According to ML-r²SCAN, the (100) facet of STiZr<sub>2</sub> (space group No. 86) has an E<sub>vac</sub> − E<sub>F</sub> of 3.44 eV.
According to ML-r²SCAN, the (001) facet of CaCrP<sub>2</sub>Pd (space group No. 119) has an E<sub>vac</sub> − E<sub>F</sub> of 2.20 eV.
At the ML-GGA-PBEsol level, the (1-10) surface of V5Sb8 (space group P-1) shows an E<sub>vac</sub> − E<sub>F</sub> of 4.52 eV.
At the ML-r2SCAN+rVV10 level, the (001) facet of GeOs<sub>2</sub>Ta (space group No. 139) shows an E<sub>vac</sub> − E<sub>F</sub> of 4.65 eV.